Surrogate-model predictions

Compound  Symmetry  Case  Theory  Remark  (0/-) level's depth below the conduction band minimum [eV]
monoclinic zirconia  #14  Cl–Fe complex (Cl_O–Fe_i)  estimated hybrid DFT (HSE06)  shallow levels aren't counted  0.36